Estimates, from a fitted model

Columns: ML-estimated band gap [eV]; ML-estimated bulk modulus [gigapascals]; ML-estimated enthalpy of formation [eV/at.]; ML-estimated Debye characteristic temperature [K]; ML-estimated dielectric constant
monoclinic Tb4MnTe4O4 (C2/m, no. 12): 0.59 68 -2.51 230 18.6
KAsS2: 2.2 15.2 -0.73 190 10.6
SbTeSe1.8S0.2F6: 2.5 16.7 -1.67 160 11.6
Sm0.75Nd0.25B66: 0.8 198 -0.14 1100 11.6
phosphorus dioxide fluoride: 8.1 15.2 -2.41 270 4.01
CuGa0.2Sc0.8O2: 3.5 156 -2.44 450 11.5
Pb0.98Sr0.02TiO3: 3.6 75 -2.53 310 129
AlInO2S: 3.2 126 -2.21 440 11.6
cubic Al3Sc2La3O12 (Ia-3d, no. 230): 5.6 160 -3.76 560 15.7
TiCu2SnS4: 1.3 52 -0.78 270 16.4
Tb3RbP2S10: 2.9 39.0 -1.51 260 11.2
InAlSmKS5: 2.8 34.5 -1.55 240 12.7
K0.65Ga0.61Ge0.3572P0.0228S2: 3.2 22.9 -1.04 230 8.1
KNb3(BiO3)4: 3.0 84 -2.09 310 85
CuCa2S2Cl2: 1.7 47.5 -1.88 290 10.1
MgSn4ZnNa10Cs: 0.50 20.6 -0.28 210 17.0
FeGaS3: 1.4 44.3 -0.76 280 10.9
S4SrZn3: 3.3 60 -1.33 310 10.5
Li2CdGe2PbS7: 2.4 37.9 -0.77 240 20.4
H10I2O18: 3.4 16.4 -0.34 260 5.3
Cd0.14Zn0.86S: 3.3 74 -1.00 320 8.5
Zn4K10Ge4Se17: 2.4 21.3 -1.01 190 8.3
GaSi3AgSe8: 2.5 33.9 -0.57 210 9.2
B2Te2Se: 1.8 24.2 -0.03 200 8.4
SnHgK2S4: 2.7 22.1 -0.89 180 10.1
Lu3K3Si7Se20: 2.4 24.3 -1.07 180 10.3
LiGaGe3Se8: 2.4 29.0 -0.56 210 9.8
TcHo6BaO12: 2.1 148 -3.52 400 17.7
KCuSiHgSe4: 1.7 34.7 -0.62 180 13.4
Be4MgSi2S9: 4.0 80 -1.12 490 8.2
Ca1.84Sr0.16Si: 1.3 40.7 -0.55 360 24.8
AgCr4AlS8: 1.6 95 -0.91 340 10.9